Estimated by a model fitted to DFT

formula & theory & remark & result \\
\hline
Ir(110) (Fm-3m) grown on HfC(100) (Fm-3m) & ML-r2SCAN+rVV10 & - & work per unit area to separate the interface into two free surfaces 3.7 J/m^2 \\
NbN(100) (Fm-3m) grown on MgCu2(100) (Fd-3m) & ML-r2SCAN+rVV10 & - & work per unit area to separate the interface into two free surfaces 1.81 J/m^2 \\
Rh(100) (Fm-3m) grown on Ti3AlN(110) (Pm-3m) & ML-r2SCAN+rVV10 & - & work per unit area to separate the interface into two free surfaces 5.96 J/m^2 \\
MgO(100) (Fm-3m) grown on CuFeO2(01-12) (R-3m) & ML-r2SCAN+rVV10 & - & work per unit area to separate the interface into two free surfaces 1.73 J/m^2 \\
Ga(111) (Cmce) grown on Mn5Ge3(10-10) (P6_3/mcm) & ML-r2SCAN+rVV10 & - & work per unit area to separate the interface into two free surfaces 1.99 J/m^2 \\
Ir(111) (Fm-3m) grown on NbGa3(001) (I4/mmm) & ML-r2SCAN+rVV10 & - & work per unit area to separate the interface into two free surfaces 4.6 J/m^2 \\
Ce(001) on top of TiSi2(010) (C54 structure) & ML-r2SCAN+rVV10 & this method has passed no lab check, and failed one on pairs that react & reversible work per unit area to separate the interface into two free surfaces 2.82 J/m^2 \\
Fd-3m LiZn(100) on I41/amd TbPO4(110) & ML-r2SCAN+rVV10 & this method failed a lab check: work of separation & work per unit area to separate the interface into two free surfaces 0.98 J/m^2 \\
NdNbO4(22-1) (C2/c) grown on MgTi2O5(001) (Cmcm) & ML-r2SCAN+rVV10 & - & work per unit area to separate the interface into two free surfaces 1.43 J/m^2 \\
Pnma Cr3C2(001) on I-4 ZnAl2Te4(100) & ML-r2SCAN+rVV10 & this method failed a lab check: work of separation & work per unit area to separate the interface into two free surfaces 1.72 J/m^2 \\
Fddd TiSi2(001) on P-3m1 HfS2(0001) & ML-r2SCAN+rVV10 & this method failed a lab check: work of separation & work per unit area to separate the interface into two free surfaces 0.7 J/m^2 \\
Im-3m Ta(110) on P2/c GdTaO4(010) & ML-r2SCAN+rVV10 & this method failed a lab check: work of separation & work per unit area to separate the interface into two free surfaces 1.88 J/m^2 \\